These calculated values have been blurred a little, so none is exact.

In the approximate r2SCAN meta-GGA description of an interstitial bromine impurity at the film-substrate interface of Si0.75Ge0.25 on Si(110) (at a coverage of 1.19 × 10¹⁴ atoms cm⁻²) (remark: another sort of site lies lower; the alloy is an ordered stand-in), the energy of an interstitial in Si0.75Ge0.25 away from the interface, relative to the main interface site is 0.03 eV.
In this work, the n-type SBH for a film of ScGe on Cd2SeTe(001) (remark: this method failed its lab check) at the approximate r2SCAN with HSE06 band edges level is about -0.5 eV.
For the pairing energy ((C_Ga–V_N)^2+ formed from C_Ga^+ + V_N^+, positive if bound) of the complex formed by a N vacancy and a C substitutional on Ga (VN–CGa) in α-GaN (remark: C_Ga–v_N can rearrange into a lower defect), approximate r2SCAN meta-GGA yields 0.8 eV.
System: the complex formed by a C substitutional on O and a C substitutional on O (CO–CO) in monoclinic ZrO2 (remark: a level of C_O–C_O may be missing); functional: approximate r2SCAN meta-GGA; lowest total energy found for defects 3.66 Å apart minus that of the nearest pair in the -4 charge state: -0.3 eV.
If approximate r2SCAN meta-GGA is used for vacancy-assisted diffusion of substitutional Cl on Se sites in zinc blende ZnSe (charge state +3) (remark: The guest and the vacancy have formal charges of one sign, so they may repel, and be kept together only by the definition), the resulting migration energy (Em) for three-dimensional transport is about 1.87 eV.
The approximate r2SCAN meta-GGA number for the max. ETS over solute jumps of vacancy-assisted diffusion of substitutional Mg on Ni sites in fcc Ni is 0.7 eV.
Here the segregation energy relative to the bulk for B substituting for Si in atomic layer 1 of the interface between amorphous Ti0.50Si0.50 and Si (site 3, coordinated by 4 Ti and 2 Si, sample 14) is given by approximate r2SCAN (Ansatz, unrelaxed, k points: 2) as -0.15 eV.
We report the approximate HSE06 hybrid DFT pairing energy ((Ca_La–Mg_Al)^2+ formed from Ca_La^+ + Mg_Al^+, positive if bound) for the complex formed by a Mg substitutional on Al and a Ca substitutional on La (MgAl–CaLa) in rhombohedral AlLaO3 (R-3c, rhombohedral) (remark: the host may rearrange around Ca_La–Mg_Al(+2)) as about 0.96 eV.
For the metastable transition level (7+/6+) above Ev of the complex formed by an O vacancy and a C substitutional on O (VO–CO) in o-HfO2 (Pca21, orthorhombic) (remark: the host may rearrange around C_O–v_O(+6); C_O–v_O(+6) may not be converged), approximate HSE06 hybrid DFT yields about 1.0 eV.
Estimated n-type SBH for a film of Sc2Sb on InP(110) (remark: this method failed its lab check) (approximate r2SCAN with HSE06 band edges): about 0.08 eV.
Note on the complex formed by a Zn substitutional on Ga and a Ge substitutional on Ga (ZnGa–GeGa) in β-Ga2O3: pairing energy (n-type limit, EF = Ec, positive if bound) with approximate HSE06 hybrid DFT is 0.6 eV.
Q: What is the approximate r2SCAN+rVV10 with HSE06 band edges barrier height for holes going from MoSe2 to MgAl2S4 for a bilayer with MgAl2S4 on top of MoSe2 (remark: this method failed a lab check: barrier for holes)? A: about 0.52 eV.
If approximate HSE06 hybrid DFT is used for the C self-interstitial (C_i) in 4H-SiC, the resulting double donor level (2+/+) below Ec is about 1.99 eV.
In the case of monoclinic SrGa4O7(100)/orthorhombic PtF4(010), the barrier height for holes going from SrGa4O7 to PtF4 from approximate r2SCAN+rVV10 with HSE06 band edges is -0.98 eV.
Based on approximate r2SCAN meta-GGA, the change in the band discontinuities (Si0.5Ge0.5 minus silicon) for substitutional Sn on Ge or Si sites at the Si0.5Ge0.5/Si(110) interface (at a coverage of 0.6 × 10¹⁴ atoms cm⁻²) (remark: the alloy is an ordered stand-in) is estimated at about 0.01 eV.
If approximate HSE06 hybrid DFT is used for Cl on Te's site next to P on Te's site in zinc-blende CdTe (F-43m), the resulting pairing energy (neutral pair from neutral constituents, positive if bound) is about 1.98 eV.
Result for the complex formed by a N substitutional on O and a Ga substitutional on Al (NO–GaAl) in θ-Al2O3, approximate HSE06 hybrid DFT level, pairing energy (neutral pair from neutral constituents, positive if bound): 0.6 eV.
